ML estimates for materials that may not exist (not first-principles results)

We ran ML-r²SCAN shifted to the HSE06 gap + SOC on Ca3LuSb3 (space group Cc) and found that its absorption threshold for vertical transitions at α = 1 μm⁻¹ is 1.21 eV.
We ran ML-r²SCAN shifted to the HSE06 gap on CaBi2ZrS6 (space group P21/m) and found that its absorption threshold for vertical transitions at α = 1 μm⁻¹ is 2.07 eV.
We ran ML-r²SCAN+U shifted to the HSE06 gap on ErFe12O19 (space group P63/mmc) and found that its absorption threshold for vertical transitions at α = 1 μm⁻¹ is 1.79 eV.
We ran ML-r²SCAN shifted to the HSE06 gap on Gd2W2O9 (space group Cmcm) and found that its absorption threshold for vertical transitions at α = 1 μm⁻¹ is 4.17 eV.
We ran ML-r²SCAN+rVV10 shifted to the HSE06 gap on C2O3F6 (space group P-1) and found that its absorption threshold for vertical transitions at α = 1 μm⁻¹ is 7.53 eV.
When BaYAlS4 (space group P21/m) is calculated with ML-r²SCAN shifted to the HSE06 gap, the absorption threshold for vertical transitions at α = 1 μm⁻¹ is 3.65 eV.
We ran ML-r²SCAN shifted to the HSE06 gap + SOC on K2IBr (space group R-3m) and found that its absorption threshold for vertical transitions at α = 1 μm⁻¹ is 4.72 eV.
When FrLiCdO2 (space group C2/m) is calculated with ML-r²SCAN shifted to the HSE06 gap, the absorption threshold for vertical transitions at α = 1 μm⁻¹ is 2.62 eV.
We ran ML-r²SCAN shifted to the HSE06 gap + SOC on K2YScSe4 (space group P2/m) and found that its absorption threshold for vertical transitions at α = 1 μm⁻¹ is 2.87 eV.
When KHgAsSe3 (space group P21/m) is calculated with ML-r²SCAN+rVV10 shifted to the HSE06 gap, the absorption threshold for vertical transitions at α = 1 μm⁻¹ is 1.80 eV.
We ran ML-r²SCAN shifted to the HSE06 gap on Al2CuGe4O12 (space group P-1) and found that its absorption threshold for vertical transitions at α = 1 μm⁻¹ is 4.87 eV.
When Zn4CoS5 (space group Cm) is calculated with ML-r²SCAN+rVV10 shifted to the HSE06 gap, the absorption threshold for vertical transitions at α = 1 μm⁻¹ is 3.34 eV.
When Sr2Ca4Ga2RuSe4O8 (space group C2/m) is calculated with ML-r²SCAN shifted to the HSE06 gap, the absorption threshold for vertical transitions at α = 1 μm⁻¹ is 1.56 eV.
When AgIn2VO6 (space group P-4m2) is calculated with ML-r²SCAN shifted to the HSE06 gap, the absorption threshold for vertical transitions at α = 1 μm⁻¹ is 3.17 eV.
When Cs4PbF6 (space group R-3c) is calculated with ML-r²SCAN shifted to the HSE06 gap + SOC, the absorption threshold for vertical transitions at α = 1 μm⁻¹ is 5.53 eV.
We ran ML-r²SCAN shifted to the HSE06 gap on Ba15CdO4F24 (space group Cm) and found that its absorption threshold for vertical transitions at α = 1 μm⁻¹ is 4.98 eV.
We ran ML-r²SCAN+rVV10 shifted to the HSE06 gap on Te2VS6 (space group P-1) and found that its absorption threshold for vertical transitions at α = 1 μm⁻¹ is 1.26 eV.
We ran ML-r²SCAN shifted to the HSE06 gap on InAuBr5 (space group P-1) and found that its absorption threshold for vertical transitions at α = 1 μm⁻¹ is 1.47 eV.
When Tl6WO6 (space group R-3) is calculated with ML-r²SCAN shifted to the HSE06 gap, the absorption threshold for vertical transitions at α = 1 μm⁻¹ is 2.58 eV.
We ran ML-r²SCAN shifted to the HSE06 gap on NaTlZrF6 (space group P-31c) and found that its absorption threshold for vertical transitions at α = 1 μm⁻¹ is 6.77 eV.
We ran ML-r²SCAN shifted to the HSE06 gap on FrPaSiO5 (space group C2/c) and found that its absorption threshold for vertical transitions at α = 1 μm⁻¹ is 5.43 eV.
We ran ML-r²SCAN shifted to the HSE06 gap on K3ThF7 (space group Cm) and found that its absorption threshold for vertical transitions at α = 1 μm⁻¹ is 8.69 eV.
When Lu2Te4O11 (space group C2/c) is calculated with ML-r²SCAN shifted to the HSE06 gap, the absorption threshold for vertical transitions at α = 1 μm⁻¹ is 4.72 eV.
When AgBiO2 (space group C2/c) is calculated with ML-r²SCAN shifted to the HSE06 gap, the absorption threshold for vertical transitions at α = 1 μm⁻¹ is 3.14 eV.
When CsRa2Ni2F9 (space group R3m) is calculated with ML-r²SCAN+U shifted to the HSE06 gap, the absorption threshold for vertical transitions at α = 1 μm⁻¹ is 6.48 eV.
When BiLa2Al(CrO3)4 (space group Cc) is calculated with ML-r²SCAN shifted to the HSE06 gap, the absorption threshold for vertical transitions at α = 1 μm⁻¹ is 3.73 eV.
We ran ML-r²SCAN+U shifted to the HSE06 gap on BaZnSbF (space group P4/nmm) and found that its absorption threshold for vertical transitions at α = 1 μm⁻¹ is 1.96 eV.
When C7H6K3N3O4PbS3 (space group P21/m) is calculated with ML-r²SCAN+rVV10 shifted to the HSE06 gap, the absorption threshold for vertical transitions at α = 1 μm⁻¹ is 4.71 eV.
When NaMoO4Br (space group C2/m) is calculated with ML-r²SCAN shifted to the HSE06 gap, the absorption threshold for vertical transitions at α = 1 μm⁻¹ is 3.40 eV.
We ran ML-r²SCAN+U shifted to the HSE06 gap on MnSi(CO3)2 (space group R-3) and found that its absorption threshold for vertical transitions at α = 1 μm⁻¹ is 5.83 eV.
We ran ML-r²SCAN shifted to the HSE06 gap on LiGdW2O8 (space group P2/c) and found that its absorption threshold for vertical transitions at α = 1 μm⁻¹ is 5.28 eV.
We ran ML-r²SCAN shifted to the HSE06 gap on ScAlTeO6 (space group P-31c) and found that its absorption threshold for vertical transitions at α = 1 μm⁻¹ is 5.52 eV.